Properties predicted by machine learning for possibly hypothetical materials (not calculations):

* tetragonal Ba₄CoIn (#123): ML-r2SCAN elastic stiffness constant C13 11 GPa
* Ba4Si2S3O9 (R3m): ML-r2SCAN elastic stiffness constant C13 36 GPa